{"compound": "BaZrN2", "space_group": "P4/nmm", "system": "C replacing N, in the growth limit that most favours this defect", "method": "ML-r2SCAN with HSE06 band edges", "remark": "further charges may be stable", "defect formation energy at the valence band maximum (q = 0) [eV]": 2.06}
{"compound": "PtF4(010) on a SiC(111)B [F-43m] substrate", "method": "ML-r2SCAN+rVV10 with HSE06 band edges", "CBM of PtF4 relative to SiC [eV]": 0.36}